Estimates, from a fitted model

# ML-estimated energy gap [eV]; ML-estimated bulk modulus B [GPa]
Sr$_{6}$Nd$_{2}$Ti$_{4}$MnO$_{18}$ | 2.32, 149
Ba(ZnN)$_{2}$ | 1.42, 90
Sc2MnGe2S6O | 2.14, 63
Sr$_{3}$S$_{3}$ClO$_{8}$ | 5.40, 53
Ag$_{3.04}$Ba$_{6}$Sn$_{3.96}$S$_{16}$ | 1.99, 42.7
Hg3ZnIrO6 | 1.35, 104
Na2Cd3S4 | 2.71, 38.2
Cd0.32Ca0.68O | 4.09, 119
BaSmMg$_{2}$Cd$_{3}$P$_{5}$ | 1.22, 57
NaGd$_{0.7}$Sm$_{0.3}$S$_{2}$ | 3.53, 46.6
LiCoTe$_{2}$ | 0.20, 46.7
triclinic AgC$_{4}$NF$_{9}$ (space group P$\bar{1}$) | 3.43, 12.6
LiScSiGeO$_{6}$ | 6.12, 114
Eu$_{5}$Ti$_{3}$FeCoO$_{15}$ | 1.98, 174
Ba$_{0.98}$Sr$_{0.02}$ZnGeSe$_{4}$ | 2.52, 31.1
Rb$_{2}$PbI$_{4}$Br$_{2}$ | 1.72, 11.6